ML estimates for materials that may not exist:

amorphous Ca61Si29P6B4 oxide by ML-r²SCAN+rVV10 (remark: a learned potential made the glass) → gravimetric density 2.9 g cm⁻³
C8H15Cl3HgBr2 in P-1 by ML-r²SCAN+rVV10 → hole effective mass 5 m_0
Ba-Mg-V-Sn compound BaMg₂VSn₇ in I4/mcm, #140 by ML-r2SCAN → plasma frequency ωp 3.1 eV
Immm Nb3B4(001) on P3221 SiO2(10-10) by ML-r²SCAN+rVV10 (remark: this method failed a lab check) → work of separation W_sep 3.3 J m-2
Zr-V-Mn compound ZrVMn in Imma, #74 by ML-r2SCAN → formation energy per atom -0.1 eV atom⁻¹
CsS₂AtO₈ in C2/m, #12 by ML-HSE06 → high-frequency dielectric constant ε∞ 2.7
Ti8GeSi7 in P-1, Si migration by the vacancy mechanism, path: the easiest by ML-r²SCAN on a learned potential's paths → migration barrier Em 1.0 eV
nickel tin fluoride NiSnF₆ in P1̄, #2, (111) facet, from the bulk band edges by ML-r2SCAN → ionization energy 9.3 eV